## InGa3O6 [P-1], Sn on In's site
ML-r2SCAN with HSE06 band edges results
remark: further charges may be stable
charge-state transition level (1+/0) referenced to the VBM: 3.72 eV